Calculated results with some random noise added

When a complex of Sr occupying one Hf site and the Y_Hf substitutional defect at nearest-neighbour separation in HfZrO4 [Pc] (an ordered alloy) is calculated with approximate HSE06, the -1/-3 charge-state transition energy above the VBM is 1.62 eV.
When a nearest-neighbor pair of substitutional N on the O sublattice and a N_O substitution in monoclinic ZrO2 is calculated with approximate HSE06 (remark: N_O–N_O(+6) may not be converged), the (+6/+4) level measured from the valence band maximum is 1.27 eV.
When substitutional Sn on the C site next to S occupying one C site in diamond is calculated with approximate HSE06 (remark: S_C–Sn_C(0) has rearranged away from the named sites; the host may rearrange around S_C–Sn_C(0); S_C–Sn_C(0) may not be converged), the +1/0 level, VBM-referenced is 3.11 eV.
We ran approximate HSE06 on Mg on Sc's site next to a vacancy of Sc in bixbyite Sc2O3 (remark: Mg_Sc–v_Sc(-4) may not be converged) and found that its transition level for -1/-4 relative to the VBM is 2.79 eV.
We ran approximate HSE06 on As replacing a B atom beside As in place of one B atom in cubic BAs [F-43m] and found that its ε(+2/+1) − E_V is 0.57 eV.
When Ga on the Al sublattice next to C on the Al sublattice in sapphire (Al2O3) is calculated with approximate HSE06, the transition level for +3/+2 relative to the VBM is 0.05 eV.
We ran approximate HSE06 on a complex of a single Ta atom replacing Hf and interstitial N at nearest-neighbour separation in monoclinic HfO2 (remark: Ta_Hf–N_i(-2) can rearrange into a lower defect; Ta_Hf–N_i can rearrange into a lower defect) and found that its thermodynamic charge transition level (-2/-3) from the valence band is 5.23 eV.
We ran approximate HSE06 on an interstitial Cu atom immediately neighbouring a single Hf atom replacing Si in α-quartz SiO2 [P3221] (remark: the host may rearrange around Hf_Si–Cu_i(-1)) and found that its transition level above valence band (+1/-1) is 5.3 eV.
We ran approximate HSE06 on a vacancy left by a missing Al atom and interstitial H on neighbouring sites in rhombohedral LaAlO3 (remark: at or just beyond a band edge in HSE06) and found that its ε(-2/-4) referenced to the valence band edge is 5.06 eV.
We ran approximate HSE06 on the nearest-neighbour pair of a single Zn atom replacing Si and the Te_Si substitutional defect in diamond cubic Si [Fd-3m] and found that its location of ε(+1/0) above the valence band edge is 0.45 eV.
When the 1NN complex of Zr occupying one Al site with the Zr_Al substitutional defect in w-AlN is calculated with approximate HSE06, the position of the -1/-2 level above the VBM is 5.79 eV.
When the Mo_In-V_In complex in bixbyite In2O3 [Ia-3] is calculated with approximate HSE06 (remark: at or just beyond a band edge in HSE06), the ε(0/-1) above the valence band maximum is 2.61 eV.